To the reader: each result here is what a machine-learned model estimates the named functional would give, not a calculation or measurement. Some random noise has been added.

If ML-predicted HSE06 is used for the N-P pair (N_S–P_S) in cubic ZnS, the resulting binding energy (positive if they attract) (between neutral defects) is about 0.74 eV.
With the ML-predicted r2SCAN functional, the segregation energy (minimum dopant energy over interface sites minus its energy within the semiconductor) for PrYO3 on Ge (100) with the F interstitial at the interface (remark: an idealized interface; a learned potential made the glass) works out to -2.65 eV.
With ML-predicted HSE06, the binding energy (positive if they attract) (between neutral defects) for S on Te's site next to Se on Te's site in ZnTe (F-43m) is 0.32 eV.
Checked the ML-predicted HSE06 E<sub>b</sub> (neutral defects, isolated defects minus complex) for a Te-for-O substitution next to a Li interstitial defect in corundum (Al<sub>2</sub>O<sub>3</sub>) and got -0.3 eV.
We consider the interface between Os (0001) and W-terminated WC (0001) (tungsten carbide structure) containing S at 12.5 atoms per nm² (remark: this method has passed no lab check, and failed one on pairs that react), for which the ML-predicted r2SCAN+rVV10 relaxed work of separation (cost per unit area of detaching the film, with the impurity on the more favourable face) is 1.8 J m-2.
ML-predicted HSE06 puts the binding energy Eb (positive means attraction) for neutral defects for a complex of a F-for-Te substitution and Li at an interstitial site in cubic ZnTe (F4̄3m, no. 216) at 0.8 eV.
Using ML-predicted HSE06, we find that the binding energy of the complex (isolated defects minus complex) for neutral pair from neutral constituents for the Ba$_\text{Ge}$–C$_\text{Ge}$ center in α-Ge is 1.44 eV.
For Zr on W's site next to interstitial Ag in 2H-WS2 (P63/mmc), the E$_{b}$ (positive if bound) for neutral pair from neutral constituents expected from ML-predicted HSE06 is 1.49 eV.
If ML-predicted HSE06 is used for P on C's site next to interstitial C in C (Fd-3m), the resulting binding energy (positive if they attract) (between neutral defects) is 2.9 eV.
For the binding energy (positive if they attract) (between neutral defects) for interstitial C next to interstitial S in 2H-WSe2 (P63/mmc), the ML-predicted HSE06 value is about 0.1 eV.
ML-predicted HSE06 predicts the association energy (positive = bound) for neutral pair from neutral constituents for Na on Ge's site next to interstitial S in zinc-blende SiGe (F-43m, an ordered alloy) to be 3.01 eV.
Within the ML-predicted r2SCAN+rVV10 approximation, the relaxed separation energy per unit area for an interface holding Cl at a dose of 7.5e14 cm^-2 between Os (0001) and Pd2Si (11-21) (Fe2P structure) (remark: this method has passed no lab check, and failed one on pairs that react) takes the value 0.5 J m-2.
For vanadium on Y's site next to interstitial W in cubic Y2O3 (Ia-3), the E<sub>b</sub> (neutral defects, positive means attraction) expected from ML-predicted HSE06 is 3.0 eV.
In this work, the minimum segregation energy (interface minus semiconductor interior, at the most favourable site) for one Mn atom in an interstitial position at an interface site in the TiB/Si (100) stack (remark: an idealized interface) at the ML-predicted r2SCAN level is -2.9 eV.
Entry for an interstitial vanadium atom at the boundary between Ge (100) and a film of Mo (remark: an idealized interface): ML-predicted r2SCAN segregation energy per dopant atom = -2.6 eV.
ML-predicted r2SCAN+rVV10 predicts the relaxed interfacial work of separation for a film of Zn (0001) on Al-terminated Ti2AlC (0001) (211 MAX structure) with 5.3e14 H atoms per square centimetre at the interface (remark: this method has passed no lab check, and failed one on pairs that react) to be about 1.2 J m-2.
